Crystal	Symmetry	Functional	Resistivity–mean free path product (ρλ) [×10⁻¹⁶ Ω m²]
LaPdIn3	I4mm	ML-r2SCAN	16.1